ML-r2SCAN gives a dilute Cr impurity in face-centered cubic platinum a solution enthalpy referenced to the pure solute element of -1.5 eV.

ML-HSE06+D3 predicts that Ag₂Cs₃NaS₂Te (P2₁/m, #11) has a heat of formation of -0.9 eV per atom.

ML-r2SCAN predicts that F₂O₄Zn₅ (Pnnm, #58) has a CBM effective mass of 0.28 m0.

ML-r2SCAN predicts that MgNi₃Sr₂Zn₄ (P-4m2, #115) has a shear modulus G of 23 GPa.